Output of a DFT surrogate for materials that may not exist (not simulated directly).

Crystal  Space group  Case  Method  Remark  Result
Zr3Al3ZnSi2Ge3  Pmmm, No. 47  -  ML-r²SCAN  without LO-TO splitting  top zone-centre optical mode 346 1/cm
P4/mmm TaRu(101) on Fm-3m ThO2(111)  -  -  ML-r2SCAN+rVV10  this method failed a lab check  ideal work of separation 1.87 J/m²
glassy Si12Sb50Te38 (at.%)  -  -  ML-r2SCAN with HSE06's shift  a learned potential made the glass; this method failed a lab check  estimated Tauc gap 0.47 eV
Y2Sn2Ge5Pt6Rh3  P3m1, No. 156  -  ML-r²SCAN  -  ΔH_f -0.74 eV atom⁻¹
PrHf6Ag4Sb3  F-43m, No. 216  -  ML-r²SCAN  4f levels left out  estimated band-gap energy 0.00 eV
scandium trialuminide (100) on a bismuth oxychloride (001) substrate  -  -  ML-r2SCAN+rVV10 with HSE06 band edges  this method failed a lab check  Schottky barrier height for electrons -0.50 eV
ScAl7N8  Cm  interstitial H  an ML model of the study of a defect (r2SCAN, against HSE06's band edges)  further charges may be stable  energy of formation of the defect with the Fermi energy at the gap centre, in the growth limit that favours it 1.63 eV
HP3  P2_1/c, No. 14  -  ML-r2SCAN+rVV10  -  estimated band-gap energy 1.73 eV
glassy SnO2–Ga2O3–In2O3 (72.6 mol% SnO2, 19.1 mol% Ga2O3, 8.3 mol% In2O3)  -  -  ML-r2SCAN+rVV10  a learned potential made the glass  Young modulus 128 GPa
glassy Si0.54Sr0.35B0.11O0.68N0.61  -  -  ML-r²SCAN  a learned potential made the glass  static relative permittivity ε_r 9.6
zinc oxide (10-10)–Ta2Ni interface  -  -  ML-r2SCAN with HSE06 band edges  this method failed a lab check  Schottky barrier height for electrons -0.25 eV
glassy Si0.62La0.2Al0.18O1.08N0.49  -  -  ML-r2SCAN with HSE06's shift  a learned potential made the glass; this method failed a lab check  estimated Tauc gap 5.05 eV
Sc3Ga  Pm-3m, No. 221  (110) surface plane  ML-r²SCAN  -  surface energy per unit area 1.42 J/m²
Ni with I in solid solution (550 K)  -  -  ML-r²SCAN  -  free energy change per solute atom on segregation from the bulk to grain boundaries -1.33 eV
ZrNiCu  I4mm, No. 107  (101) surface plane  ML-r²SCAN  -  H adsorption energy (r2SCAN) -0.94 eV
Ca2MgMoO6  P2_1/c, No. 14  Ca_Mg  ML-HSE06  further charges may be stable  (0/1+) defect level above the top of the valence band 0.93 eV